Surrogate-model predictions

According to surrogate r2SCAN+rVV10, Mg(10$\bar{1}$1) [P6$_3$/mmc] grown on Sm$_2$O$_2$Se(01$\bar{1}$1) [P$\bar{3}$m1] (remark: this method failed a lab check: work of separation) has a work of separation of 1.2 J/m². According to surrogate r2SCAN+rVV10, ZrTe$_3$(10$\bar{1}$) [P2$_1$/m] grown on YAg(100) [Pm$\bar{3}$m] has a work of separation of 2.8 J/m². According to surrogate r2SCAN+rVV10, ThIr$_5$(0001) [P6/mmm] grown on LiPd(0001) [P$\bar{6}$m2] has a work of separation of 3.6 J/m². At the surrogate r2SCAN+rVV10 level, Pm-3m PrCd(110) on C2/m Ni3Sn4(100) shows a work of separation of 2.9 J/m². At the surrogate r2SCAN+rVV10 level, SiO$_2$(01$\bar{1}$1) [P3$_2$21] grown on Sn$_2$S$_3$(001) [Pnma] shows a work of separation of 0.7 J/m². According to surrogate r2SCAN+rVV10, ZrO$_2$(110) [Fm$\bar{3}$m] grown on YAlO$_3$(001) [Pnma] has a work of separation of 2.1 J/m². At the surrogate r2SCAN+rVV10 level, Nb(100) [Im$\bar{3}$m] grown on BaMg$_2$Bi$_2$(0001) [P$\bar{3}$m1] (remark: this method failed a lab check: work of separation) shows a work of separation of 1.9 J/m². At the surrogate r2SCAN+rVV10 level, ZnGa$_2$O$_4$(110) [Fd$\bar{3}$m] grown on CrSBr(001) [Pmmn] shows a work of separation of 0.3 J/m². At the surrogate r2SCAN+rVV10 level, P4/nmm LaCuOS(001) on Fm-3m NaF(100) shows a work of separation of 0.4 J/m². At the surrogate r2SCAN+rVV10 level, I4/mmm BaO2(001) on I4mm BaSrTi2O6(110) [perovskite (100)] shows a work of separation of 1.9 J/m². According to surrogate r2SCAN+rVV10, P4/mmm BaNb4O6(100) on Pm-3m YbHg(100) has a work of separation of 2.1 J/m². According to surrogate r2SCAN+rVV10, I41md TaP(103) on P42/mnm IrO2(100) has a work of separation of 2.6 J/m². At the surrogate r2SCAN+rVV10 level, P4/mbm YB4(100) on I4/mcm Hf2Si(211) shows a work of separation of 2.9 J/m². According to surrogate r2SCAN+rVV10, CoSn$_2$(101) [I4/mcm] grown on TbTe(100) [Fm$\bar{3}$m] has a work of separation of 1 J/m². According to surrogate r2SCAN+rVV10, the interface between Be(0001) and polar orthorhombic hafnia-structured HfO$_2$(110) (remark: this method failed a lab check: a work of adhesion's change between two substrates) has a work of separation of 1.6 J/m². At the surrogate r2SCAN+rVV10 level, LuRh$_2$(111) [Fd$\bar{3}$m] grown on LaMg$_2$(100) [Fd$\bar{3}$m] shows a work of separation of 3.5 J/m². At the surrogate r2SCAN+rVV10 level, the interface between Pd(001) and Ti-terminated TiB$_2$(0001) (remark: this method has passed no lab check, and failed one on pairs that react) shows a work of separation of 6.1 J/m². At the surrogate r2SCAN+rVV10 level, the interface between Pd(001) and MgWO$_4$($\bar{1}$11) (remark: this method failed a lab check: a work of adhesion's change between two substrates) shows a work of separation of 0.9 J/m². At the surrogate r2SCAN+rVV10 level, P6/mmm MgB2(10-10) on Pbcn W2C(010) shows a work of separation of 4.8 J/m². At the surrogate r2SCAN+rVV10 level, the interface between CuAu(101) and Ti-terminated Ti$_3$AlC$_2$(0001) (remark: this method has passed no lab check, and failed one on pairs that react) shows a work of separation of 4 J/m². According to surrogate r2SCAN+rVV10, FePt(001) [P4/mmm] grown on Po(100) [Pm$\bar{3}$m] has a work of separation of 2.5 J/m². According to surrogate r2SCAN+rVV10, ZrAl$_3$(101) [I4/mmm] grown on YSi(010) [Cmcm] has a work of separation of 2 J/m². At the surrogate r2SCAN+rVV10 level, Ti$_2$AlC(0001) [P6$_3$/mmc] grown on BaCO$_3$(100) [Pnma] (remark: this method failed a lab check: work of separation) shows a work of separation of 1.5 J/m². According to surrogate r2SCAN+rVV10, TaN(10$\bar{1}$0) [P$\bar{6}$m2] grown on Mg$_2$Si(110) [Fm$\bar{3}$m] (remark: this method failed a lab check: work of separation) has a work of separation of 1.5 J/m².